Machine-learning estimates for possibly hypothetical materials.

According to ML-DFT-r2SCAN, rhombohedral ordered BaSr$_{1.2}$Ca$_{0.8}$P$_{2}$O$_{8}$ in R3m (temp. 300 K) has a lattice contribution to thermal conductivity in the isotopically pure limit of 0.90 W/mK.
At the ML-DFT-r2SCAN level, rhombohedral MgSiAl$_{2}$O$_{6}$ in R-3 (temp. 300 K) shows a lattice contribution to thermal conductivity in the isotopically pure limit of 22.3 W/mK.
At the ML-DFT-r2SCAN level, trigonal zinc tin sulfide (Zn$_{15}$SnS$_{16}$) in P3m1 (temp. 300 K) shows a lattice contribution to thermal conductivity in the isotopically pure limit of 8.1 W/mK.
At the ML-DFT-r2SCAN level, monoclinic cadmium arsenide (CdAs$_{2}$) in C2/c (temp. 300 K) shows a lattice contribution to thermal conductivity in the isotopically pure limit of 3.5 W/mK.
At the ML-DFT-r2SCAN level, tetragonal rubidium actinium tantalum oxide (RbAcTa$_{2}$O$_{7}$) in P4/mmm (temp. 300 K) shows a lattice contribution to thermal conductivity in the isotopically pure limit of 4.0 W/mK.
At the ML-DFT-r2SCAN level, Tl₃Mg₂US₆ in No. 12 (temp. 300 K) shows a lattice contribution to thermal conductivity in the isotopically pure limit of 1.11 W/mK.
According to ML-r²SCAN+rVV10, Na3YCl6 in P-31c (at 300 K) has a lattice contribution to thermal conductivity in the isotopically pure limit of 0.79 W/mK.
According to ML-DFT-r2SCAN, Ca2GaZr2N5 in P3m1 (temperature: 300) has a r2SCAN-BTE orientationally averaged lattice thermal conductivity at room temperature in the isotopically pure limit of 8.5 W/mK.